Compound, Symmetry, Functional, Remark, Result
Mg₂Pt₃O₈, R3̄m, ML-r²SCAN with spin–orbit coupling, -, CB spin-splitting coefficient α 0.0000 eV Å
SrLaBS4, P21/m, ML-DFT-r2SCAN, -, zero-point energy (ZPE) 45.5 meV atom⁻¹
BiInO2, Imma, ML-r²SCAN+rVV10, -, volume-normalised absorption cross-section of a small spherical particle in water over 700–1350 nm 7.04 μm²/μm³
MgZrTe, P4/nmm, ML-DFT-r2SCAN, -, minimum plasma energy ħω_p 1.13 eV
Nd₄CuMn₃P₃O₄Te, P4/nmm, ML-DFT-r2SCAN, 4f levels left out, estimated V(dE_g/dV) 1.09 eV
ScZrNi₄Si₂, Amm2, ML-DFT-r2SCAN, -, stiffness coefficient c66 113.6 GPa
Y₅Sb₄Te, Immm, ML-r²SCAN+rVV10, -, stiffness coefficient c44 35.6 GPa
Sr(H₂PO₂)₂, C2/c, ML-r²SCAN+rVV10, -, stiffness coefficient c33 52 GPa
LaIr2Zn9, I41/amd, ML-DFT-r2SCAN, -, interband contribution to ε_2 at 0.75 eV 65
face-centered cubic Al(110)/scheelite-type CaWO₄(001), -, ML-r²SCAN+rVV10 with HSE06 band edges, this method failed a lab check, hole barrier height 5.01 eV
Mg(0001) on C(001) (diamond structure), -, ML-r²SCAN+rVV10, this method failed a lab check, contact angle 1 degrees
CuTe₂RhS₂, C2/m, ML-r²SCAN+rVV10, -, root mean square (RMS) electron velocity on the Fermi surface 3.38 ×10⁵ m/s